A fitted model's guesses for possibly hypothetical materials (not calculations).

With ML-r2SCAN, we obtain for PdPrSb (P63/mmc, no. 194) a mean acoustic wave velocity of 2.33 km s⁻¹. With ML-r2SCAN, we obtain for ZnNi6TiN2 (Fm-3m, no. 225) a mean acoustic wave velocity of 3.51 km s⁻¹. Calculations on AgY3Ti8 (P4/mmm, no. 123) with ML-r2SCAN yield a mean acoustic wave velocity of 2.94 km s⁻¹. With ML-r2SCAN+rVV10, we obtain for BiSeBr (Pnma) a mean acoustic wave velocity of 1.42 km s⁻¹. With ML-r2SCAN, we obtain for Ti2Mg2SrO7 (Cmc21, no. 36) a mean acoustic wave velocity of 4.99 km s⁻¹. With ML-r2SCAN, we obtain for Sc12Ir6Ca (R-3m, no. 166) a mean acoustic wave velocity of 2.08 km s⁻¹. Calculations on Rb2MoO6Te (Pnma, no. 62) with ML-r2SCAN yield a mean acoustic wave velocity of 2.15 km s⁻¹. With ML-r2SCAN+rVV10, we obtain for Cu4La5Te (I-4m2, no. 119) a mean acoustic wave velocity of 1.77 km s⁻¹.